Rough figures, taken from calculations and perturbed at random

Formula, Symmetry, Case, Method, Remark, Result
silicon, -, As on Si's site next to As on Si's site, approximate HSE06, -, binding energy of the pair in charge state 0 0.37 eV
hexagonal GeO2, -, F_O-N_O complex, approximate HSE06, the host may rearrange around F_O–N_O(+3); F_O–N_O(+3) may not be converged; F_O–N_O(+1) has rearranged away from the named sites, thermodynamic +3/+1 level above the valence band 0.15 eV
GaSb, F-43m, "interstitial hydrogen diffusion, zinc-blende, charge +1", approximate r2SCAN, -, kinetic barrier to long-range diffusion (in all three dimensions) 0.95 eV
CaF2, Fm-3m, "-1 state of H atom at an interstitial site, fluorite-type", approximate r2SCAN, -, kinetic barrier to long-range diffusion (in all three dimensions) 0.87 eV
polar orthorhombic HfO2, -, nearest-neighbor pair of N replacing an O atom and Al substituting for Hf, approximate HSE06, -, "energy lowering upon pairing, Al_Hf(-1) + N_O(-1) → Al_Hf–N_O(-2) -0.05 eV"
zinc-blende InP, -, Li interstitial in the +1 charge state, approximate r2SCAN, -, migration barrier (in all three dimensions) 0.61 eV
CuAu-I ordered InGaAs2, P-4m2, "V_Ga defect adjacent to the Zn-on-Ga substitution, an ordered alloy", approximate HSE06, Zn_Ga–v_Ga(-2) is lower with its parts further apart; the host may rearrange around Zn_Ga–v_Ga(-2); Zn_Ga–v_Ga can rearrange into a lower defect; v_Ga can rearrange into a lower defect, binding energy when E_F lies at the conduction band's bottom -0.14 eV
orthorhombic Si2N2O, -, complex of B at a Si site and a missing O atom, approximate HSE06, -, ε(0/-1) referenced to the valence band edge 4.41 eV
h-BN, -, nearest-neighbor pair of a vacant B site and substitutional Si on the B sublattice, approximate HSE06, v_B can rearrange into a lower defect, fixed-charge binding energy for Si_B(0) + v_B(-1) → Si_B–v_B(-1) 2.46 eV
α-Al2O3, -, complex of an empty Al lattice site and one Si atom in place of a host Al atom at nearest-neighbour separation, approximate HSE06, Si_Al–v_Al can rearrange into a lower defect; v_Al can rearrange into a lower defect, binding energy for Si_Al(+1) + v_Al(-1) → Si_Al–v_Al(0) 1.07 eV
wurtzite AlN, P63mc, single H interstitial paired with O at a site normally held by N at nearest-neighbour distance, approximate HSE06, -, binding energy (positive if they attract) (between neutral defects) 3.58 eV
wurtzite ZnO, -, O-site N with an adjacent O vacancy [+1], approximate r2SCAN, -, activation energy for migration (within the (0 0 1) plane) 1.55 eV
monoclinic ZrO2, -, complex of Al at a Zr site and substitutional Al on the Zr sublattice, approximate HSE06, -, stabilization energy of the pair in Al_Zr(0) + Al_Zr(0) → Al_Zr–Al_Zr(0) 2.04 eV
wurtzite GaN, -, vacant Ga site as a nearest neighbour of the Sn_Ga substitutional defect, approximate HSE06, -, complex binding energy for total charge -1 1 eV
MgO, Fm-3m, B on the Mg sublattice immediately neighbouring Sc substituting for Mg, approximate HSE06, -, energy of the +1/0 transition above the valence band top 5.8 eV
zinc-blende ZnS, -, Cl_S substitutional defect and a vacancy on the S sublattice side by side, approximate HSE06, the host may rearrange around Cl_S–v_S(0), reaction energy gain for Cl_S(+1) + v_S(-1) → Cl_S–v_S(0) 0.98 eV
α-quartz SiO2, -, one Cu atom in an interstitial position immediately neighbouring the B_Si substitutional defect, approximate HSE06, -, binding energy of the complex formed via B_Si(-1) + Cu_i(+1) → B_Si–Cu_i(0) 1.34 eV
zinc-blende AlAs, -, V_As-H_i pair, approximate HSE06, -, E_B (neutral) 2.53 eV
β-Ga2O3, -, Be on Ga's site next to a vacancy of O, approximate HSE06, -, binding energy for Be_Ga(-1) + v_O(+2) → Be_Ga–v_O(+1) 2.2 eV
SnO2, P42/mnm, "N migration by the interstitial mechanism, rutile, charge +3", approximate HSE06, -, activation energy for migration (along [0 0 1]) 1.22 eV
bixbyite In2O3, Ia-3, Al_In-N_O complex, approximate HSE06, the host may rearrange around Al_In–N_O(+3), ε(+3/+2) referenced to the valence band edge 1.73 eV
zinc-blende GaAs, -, "interstitial vanadium diffusion, q=+2, unpaired electrons: 3", approximate r2SCAN, -, E_mig for 3D diffusion 1.41 eV
"Hf0.5Zr0.5O2 in hafnia's polar orthorhombic form, with Hf and Zr in alternate (001) planes", -, substitutional La on the Zr site directly beside Ga occupying one Hf site, approximate HSE06, some electrons of Ga_Hf–La_Zr(-4) may be the host's own; the host may rearrange around Ga_Hf–La_Zr(-4); some electrons of Ga_Hf(-3) may be the host's own; the host may rearrange around Ga_Hf(-3), "complex binding energy, Ga_Hf(-3) + La_Zr(-1) → Ga_Hf–La_Zr(-4) -0.37 eV"
germanium, -, B on interstitial sites in the +1 charge state, approximate r2SCAN, -, long-range migration barrier (in all three dimensions) 0.27 eV